- GaAs0.25Sb0.75/GaAs0.1875Sb0.8125 on GaAs(001): ML-HSE06 with spin–orbit coupling (remark: this method failed a lab check) hole barrier from the first layer into the second layer -0.1 eV